triclinic lanthanum rhodium carbide La2Rh3C2 in P1
functional: ML-r²SCAN
abs. cross section per particle volume (small sphere in water, 400–700 nm): 15.0 μm²/μm³

tetragonal Zn-Ni-Pd-Pt compound Zn4NiPd18Pt in P4/mmm
functional: ML-r²SCAN
abs. cross section per particle volume (small sphere in water, 400–700 nm): 17.2 μm²/μm³

rhombohedral Sc-Bi-Al compound ScBi4Al3 in R-3m
functional: ML-r²SCAN
abs. cross section per particle volume (small sphere in water, 400–700 nm): 10.2 μm²/μm³

monoclinic scandium niobium carbide Sc2Nb2C3 in C2/m
functional: ML-r²SCAN
abs. cross section per particle volume (small sphere in water, 400–700 nm): 15.3 μm²/μm³

tetragonal Ba1 Cu2 Ga3 P2 Tb1 in I4/mmm
functional: ML-r²SCAN
abs. cross section per particle volume (small sphere in water, 400–700 nm): 15.3 μm²/μm³

orthorhombic titanium iridium carbide Ti6IrC4 in Cmcm
functional: ML-r²SCAN
abs. cross section per particle volume (small sphere in water, 400–700 nm): 12.4 μm²/μm³

trigonal K-La-Zr-Ag compound K4La3Zr6Ag5 in P3m1
functional: ML-r²SCAN
abs. cross section per particle volume (small sphere in water, 400–700 nm): 22.5 μm²/μm³

Y3Ga6Ni2Au in P21/m
functional: ML-r²SCAN
abs. cross section per particle volume (small sphere in water, 400–700 nm): 15.1 μm²/μm³